Machine-learning estimates, not calculations

With ML-estimated r2SCAN+rVV10, we obtain for NbP(001) on Al(110) an ideal work of separation (W_sep) of 3.48 J/m^2.
With ML-estimated r2SCAN+rVV10, we obtain for In(110) on hexagonal Co(0001) an ideal work of separation (W_sep) of 2.29 J/m^2.
With ML-estimated r2SCAN+rVV10, we obtain for YB₂(112̄0) on Ti₂N(111) an ideal work of separation (W_sep) of 3.11 J/m^2.
Calculations on NbIr(110) on Y₂Si₂O₇(110) with ML-estimated r2SCAN+rVV10 (remark: this method failed a lab check: work of separation) yield an ideal work of separation (W_sep) of 1.89 J/m^2.
With ML-estimated r2SCAN+rVV10, we obtain for Pnma BaCu2Se2(001) on Pnma SrCaGe(101) an ideal work of separation (W_sep) of 1.83 J/m^2.
Calculations on In(001) on RbLuO₂(101̄4) with ML-estimated r2SCAN+rVV10 (remark: this method failed a lab check: work of separation) yield an ideal work of separation (W_sep) of 0.57 J/m^2.
Calculations on Cs₂ZrCl₆(100) on NaI(100) with ML-estimated r2SCAN+rVV10 yield an ideal work of separation (W_sep) of 0.14 J/m^2.
With ML-estimated r2SCAN+rVV10, we obtain for Pm-3m KMgF3(110) on Fddd Ag2SO4(011) an ideal work of separation (W_sep) of 0.89 J/m^2.
With ML-estimated r2SCAN+rVV10, we obtain for P4/nmm ZrS(001) on Immm K2PtS2(001) (remark: this method failed a lab check: work of separation) an ideal work of separation (W_sep) of 0.28 J/m^2.
With ML-estimated r2SCAN+rVV10, we obtain for Al(100) on HgF₂(110) (remark: this method failed a lab check: work of separation) an ideal work of separation (W_sep) of 3.74 J/m^2.
Calculations on CoSi₂(111) on Nb₂O₅(100) with ML-estimated r2SCAN+rVV10 (remark: this method failed a lab check: work of separation) yield an ideal work of separation (W_sep) of 1.01 J/m^2.
With ML-estimated r2SCAN+rVV10, we obtain for TmIn₃(110) on SrTa₂O₆(100) (remark: this method failed a lab check: work of separation) an ideal work of separation (W_sep) of 1.22 J/m^2.
Calculations on B₆O(0001) on rhombohedral LaAlO₃(0001) with ML-estimated r2SCAN+rVV10 yield an ideal work of separation (W_sep) of 2.92 J/m^2.
Calculations on WSi₂(101) on YCo₅(112̄1) with ML-estimated r2SCAN+rVV10 yield an ideal work of separation (W_sep) of 4.08 J/m^2.
Calculations on P63/mmc Re(0001) on P63/mmc Tm(10-10) with ML-estimated r2SCAN+rVV10 yield an ideal work of separation (W_sep) of 3.74 J/m^2.
With ML-estimated r2SCAN+rVV10, we obtain for Tl(101̄1) on SrSe(100) (remark: this method failed a lab check: work of separation) an ideal work of separation (W_sep) of 0.48 J/m^2.
Calculations on Mo(110) on TaN(112̄0) [P6̄m2] with ML-estimated r2SCAN+rVV10 yield an ideal work of separation (W_sep) of 4.45 J/m^2.
Calculations on a Re(0001)/CaTiO₃(001) stack with ML-estimated r2SCAN+rVV10 (remark: this method failed a lab check: a work of adhesion's change between two substrates) yield a separation work of 1.56 J/m^2.
Calculations on AgYTe₂(001) on SiO₂(001) [I4̄2d] with ML-estimated r2SCAN+rVV10 yield an ideal work of separation (W_sep) of 1.59 J/m^2.
With ML-estimated r2SCAN+rVV10, we obtain for Pnma PtSi(101) on Im-3m Ta(110) an ideal work of separation (W_sep) of 4.27 J/m^2.
With ML-estimated r2SCAN+rVV10, we obtain for AuZn(110) on TmNiSb(110) (remark: this method failed a lab check: work of separation) an ideal work of separation (W_sep) of 2.17 J/m^2.
Calculations on Re(0001) on Mg₂Sn(110) with ML-estimated r2SCAN+rVV10 (remark: this method failed a lab check: work of separation) yield an ideal work of separation (W_sep) of 2.48 J/m^2.
Calculations on Lu₂Ti₂O₇(110) on BaMgF₄(010) with ML-estimated r2SCAN+rVV10 yield an ideal work of separation (W_sep) of 0.73 J/m^2.
With ML-estimated r2SCAN+rVV10, we obtain for Fd-3m LuRh2(110) on F-43m CdSe(110) (remark: this method failed a lab check: work of separation) an ideal work of separation (W_sep) of 1.89 J/m^2.